We used a machine-learned model to estimate what the named method would give for every value below; these are not calculations or measurements. Some random noise has been added.

When an extra Nb atom between lattice sites held at the vacancy-centred As3V cluster in Ge is treated with ML-HSE06, the sequential binding energy (energy with which the preformed neutral cluster holds one further neutral interstitial) is 2.33 eV.
The association energy (energy released on pairing, with all species neutral) that ML-HSE06 assigns to the first-neighbour pair formed by H on the Ge sublattice and Be occupying one Si site in SiGe, ordered as zinc blende (the real alloy is random) is about 1.5 eV.
This section concerns the Zn3V cluster in Si (Fd-3m), whose total binding energy (fully separated minus clustered, neutral charge states throughout) in ML-HSE06 is 5.7 eV.
With exchange and correlation described by ML-HSE06, the trap binding energy (last interstitial only, all species neutral, positive if trapped) for one H atom in an interstitial position bound to the Al3V cluster in Ge is 2.0 eV.
Within the ML-HSE06 approximation, the binding energy (neutral pair relative to its separate neutral parts, positive if bound) for a pair of adjacent defects in SiGe (F-43m) comprising Cr occupying one Ge site and the V_Si defect takes the value 1.7 eV.
For the trap binding energy (last interstitial only, all species neutral, positive if trapped) for the defect in silicon made by adding the Mo_i defect to a vacancy decorated with two B on adjacent substitutional sites, the ML-HSE06 value is 3.70 eV.
With the ML-HSE06 functional, the pair stabilization energy (energy saved by combining two neutral defects into a neutral complex) for a pair of adjacent defects in germanium comprising Ag at an interstitial site and Te occupying one Ge site works out to 0.07 eV.
The ML-HSE06 functional places the interstitial binding energy (relative to the existing neutral cluster and a distant neutral interstitial, positive if bound) for a single Bi4V defect in Si (Fd-3m) with an interstitial F atom attached at 0.9 eV.
With exchange and correlation described by ML-HSE06, the binding energy for Na at an interstitial site directly beside the Cr_Si substitutional defect in Si (Fd-3m) (remark: all defects neutral) is about 1.5 eV.
Using ML-HSE06, we find that the neutral-pair binding energy (positive when the pair is more stable than its separate neutral parts) for germanium containing substitutional Mn on the Ge site and the Au interstitial as nearest neighbours is 1.8 eV.
If you need the neutral-interstitial binding energy for the W_i defect trapped by a monovacancy with two As substituted in its first shell in Ge (Fd-3m), ML-HSE06 gives 2.9 eV.
The ML-HSE06 value of the defect-pair binding energy for the Cu_i defect in the first coordination shell of S occupying one Si site in SiGe, ordered as zinc blende (the real alloy is random) (remark: all defects neutral) is 1.0 eV.
ML-HSE06 predicts the capture energy (drop in energy on adding one neutral interstitial to the neutral cluster) for an interstitial Li atom bound to the vacancy-dopant cluster C3V in silicon to be about 2.77 eV.
[ML-HSE06] The association energy (energy released on pairing, with all species neutral) for a defect pair in SiGe, ordered as zinc blende (the real alloy is random) with a single Co interstitial next to substitutional Mg on the Ge site is 1.6 eV.
The predicted defect binding energy (pair and separate parts all uncharged, positive means bound) for one Ta atom in place of a host Ge atom paired with Sn occupying one Si site at nearest-neighbour distance in SiGe (F-43m), using ML-HSE06, is 0.54 eV.
